We used a machine-learned model to estimate what the named method would give for every value below; these are not calculations or measurements. Some random noise has been added.

ML-estimated r2SCAN | the Pd2Ga/Si (110) interface with one In atom in place of a host Si atom (remark: an idealized interface) | segregation energy (dopant energy at the best interface site minus that inside the semiconductor) | about -1.3 eV
System: the Cd/Si (111) interface with the Cr interstitial (remark: an idealized interface); functional: ML-estimated r2SCAN; dopant segregation energy (best interface site relative to the semiconductor interior, negative if the interface is preferred): -0.65 eV.
The interface segregation energy (referenced to the dopant inside the semiconductor, negative if the best interface site attracts it) obtained with ML-estimated r2SCAN for an interface between Pd5B2 and Si (001) containing substitutional Mg on the Si site (remark: an idealized interface) is about -3.6 eV.
Entry for Sn substituting for Si at the interface between Lu and Si (110) (remark: an idealized interface): ML-estimated r2SCAN segregation energy per dopant atom = -0.5 eV.
Entry for the Y3Si5/Ge (001) interface with one Ru atom in an interstitial position (remark: an idealized interface): ML-estimated r2SCAN bulk-to-interface transfer energy (dopant energy at the best interface site minus that in the semiconductor) = -3.9 eV.
Turning to substitutional As at the Si (111) face beneath a layer of Cu (fcc) (remark: an idealized interface), the ML-estimated r2SCAN dopant segregation energy (positive if the dopant prefers the semiconductor interior to every interface site) amounts to -0.9 eV.
The predicted segregation energy (energy change on moving the dopant from inside the semiconductor to its most stable interface site) for the C_i defect at the Y/Si (111) interface (remark: an idealized interface), using ML-estimated r2SCAN, is -3.97 eV.
For one Ag atom in an interstitial position at the interface that SiGe (001) forms with CoSi2 (remark: an idealized interface), ML-estimated r2SCAN gives the best-site segregation energy as about -2.38 eV.
Entry for C at an interstitial site at the interface of Si (001) with an overlayer of NbB (remark: an idealized interface): ML-estimated r2SCAN segregation energy per atom (most stable interface position minus a position inside the semiconductor) = -2.4 eV.
